Surrogate-model predictions

ML-predicted r2SCAN+rVV10 run on hexagonal LaZn₅ (101̄0)/orthorhombic Zr₂Se (010) interface finished: separation work = 2.42 J/m^2
ML-predicted r2SCAN+rVV10 run on P-3m1 SrMg2Sb2(0001) on P-3m1 Ac2O3(0001) finished: separation work = 0.95 J/m^2
ML-predicted r2SCAN+rVV10 run on Fd-3m ScNi2(111) on P63/mmc Hf3Al3C5(0001) finished: separation work = 3.72 J/m^2
ML-predicted r2SCAN+rVV10 run on Ti(0001) on NaCl(001) (rock salt structure) (remark: this method failed a lab check: a work of adhesion's change between two substrates) finished: ideal work of separation (W_sep) = 0.55 J/m^2
ML-predicted r2SCAN+rVV10 run on P21212 Pd7Se4(010) on Pnma ZrPtGe(001) finished: separation work = 2.69 J/m^2
ML-predicted r2SCAN+rVV10 run on cubic LaPt₂ (110)/cubic Pr₂O₃ (110) interface (remark: this method failed a lab check: work of separation) finished: separation work = 1.75 J/m^2
ML-predicted r2SCAN+rVV10 run on hexagonal BeO (0001)A/orthorhombic PbBr₂ (001) interface finished: separation work = 0.51 J/m^2
ML-predicted r2SCAN+rVV10 run on tetragonal MoO₂ (100)/rhombohedral BaSnF₆ (011̄2) interface (remark: this method failed a lab check: work of separation) finished: separation work = 0.66 J/m^2
ML-predicted r2SCAN+rVV10 run on Fm-3m Co2MnGa(111) on Pbam Ru5Si3(010) finished: separation work = 4.85 J/m^2
ML-predicted r2SCAN+rVV10 run on tetragonal MoSi₂ (001)/hexagonal NiAs (101̄1) interface finished: separation work = 2.89 J/m^2
ML-predicted r2SCAN+rVV10 run on tetragonal Zr₅Te₄ (110)/CsCl-type SmRh (100) interface finished: separation work = 2.23 J/m^2
ML-predicted r2SCAN+rVV10 run on Pm-3n Nb3Pt(111) on Cmcm BaPdS2(110) (remark: this method failed a lab check: work of separation) finished: separation work = 2.56 J/m^2
ML-predicted r2SCAN+rVV10 run on fcc Pb (100)/tetragonal ZnF₂ (100) interface (remark: this method failed a lab check: work of separation) finished: separation work = 0.43 J/m^2
ML-predicted r2SCAN+rVV10 run on Im-3m Mo(111) on F-43m BAs(111)B (remark: this method failed a lab check: work of separation) finished: separation work = 3.62 J/m^2
ML-predicted r2SCAN+rVV10 run on β-MoTe₂ (001)/orthorhombic Pt₂Ge₃ (100) interface finished: separation work = 1.54 J/m^2
ML-predicted r2SCAN+rVV10 run on hexagonal BaAg₅ (101̄0)/orthorhombic K₂PtS₂ (001) interface (remark: this method failed a lab check: work of separation) finished: separation work = 0.45 J/m^2
ML-predicted r2SCAN+rVV10 run on Cmmm Ta5B6(010) on P21/m MoTe2(001) finished: separation work = 1.08 J/m^2
ML-predicted r2SCAN+rVV10 run on hexagonal HfB₂ (112̄0)/cubic LaRu₂ (100) interface finished: separation work = 4.44 J/m^2
ML-predicted r2SCAN+rVV10 run on B2 TiRe (100)/bcc Li (100) interface finished: separation work = 2.67 J/m^2
ML-predicted r2SCAN+rVV10 run on cubic LaZn (111)/cubic Ge (111) interface (remark: this method failed a lab check: work of separation) finished: separation work = 2.27 J/m^2
ML-predicted r2SCAN+rVV10 run on α-Al (110)/orthorhombic YGe₃ (010) interface finished: separation work = 2.22 J/m^2
ML-predicted r2SCAN+rVV10 run on bcc Mo (111)/B2 PrMg (100) interface finished: separation work = 3.25 J/m^2
ML-predicted r2SCAN+rVV10 run on Fm-3m PtSn2(110) on P-3m1 Ag2F(10-10) finished: separation work = 1.26 J/m^2
ML-predicted r2SCAN+rVV10 run on orthorhombic PtGe₂ (110)/cubic SrHg (100) interface finished: separation work = 2.13 J/m^2